Surrogate-model predictions

ML-predicted r2SCAN+rVV10 run on Fd-3m Ge(110) on I4/mmm Sr3Ti2O7(001) finished: ideal work of separation = 0.77 J/m2
ML-predicted r2SCAN+rVV10 run on Si2N2O (110) (Cmc21) on an IrF3 (01-12) (R-3c) substrate finished: ideal work of separation = 2.26 J/m2
ML-predicted r2SCAN+rVV10 run on Ca3SnO (110) (Pm-3m) on a BaS3 (001) (P-421m) substrate finished: ideal work of separation = 1.83 J/m2
ML-predicted r2SCAN+rVV10 run on KMgF3 (110) (Pm-3m) on a CdS (110) (F-43m) substrate finished: ideal work of separation = 0.82 J/m2
ML-predicted r2SCAN+rVV10 run on Pm-3m CuAu3(111) on I4/mcm W5Si3(110) finished: ideal work of separation = 3.31 J/m2
ML-predicted r2SCAN+rVV10 run on I4/mmm TiH2(101) on Imma Zn2SnO4(011) [spinel (111)] (remark: this method failed a lab check: work of separation) finished: ideal work of separation = 2.55 J/m2
ML-predicted r2SCAN+rVV10 run on Sb2Te3 (0001) (R-3m) on a Ge2Sb2Te5 (0001) (P-3m1) substrate finished: ideal work of separation = 0.33 J/m2
ML-predicted r2SCAN+rVV10 run on P-3m1 Ti2O(01-11) on F-43m ZnSe(100) (remark: this method failed a lab check: work of separation) finished: ideal work of separation = 1.67 J/m2